These calculated values have been blurred a little, so none is exact

| Formula | Symmetry | Case | Theory | Result |
|---|---|---|---|---|
| gallium nitride | - | nearest-neighbor Ge_Ga–F_N pair | approximate hybrid DFT (HSE06) | binding energy E_b for F_N⁰ + Ge_Ga⁺ ⇌ (F_N-Ge_Ga)⁺ (positive means attraction) 0.88 eV |
| monoclinic hafnium oxide | P2_1/c, #14 | nearest-neighbor Zr_Hf–Ta_Hf pair | approximate hybrid DFT (HSE06) | (+/0) defect level above the top of the valence band 3.73 eV |